Predictions of a model fitted to DFT for known or invented materials.

a-(Al$_{2}$O$_{3}$)$_{0.78}$(Bi$_{2}$O$_{3}$)$_{0.14}$(Na$_{2}$O)$_{0.08}$ by ML-DFT-r2SCAN (remark: a learned potential made the glass) => static relative permittivity ε$_{r}$ 11
a-(SiO$_{2}$)$_{0.857}$(B$_{2}$O$_{3}$)$_{0.074}$(Li$_{2}$O)$_{0.046}$(Al$_{2}$O$_{3}$)$_{0.023}$ by ML-DFT-r2SCAN (remark: a learned potential made the glass) => static relative permittivity ε$_{r}$ 4.2